Machine-learning estimates, not calculations

o-HfO2 (space group Pca21), Si on the O sublattice next to one O atom in an interstitial position / ML-estimated HSE06 (remark: shallow levels aren't counted) / transition level above valence band (-2/-4) 4.01 eV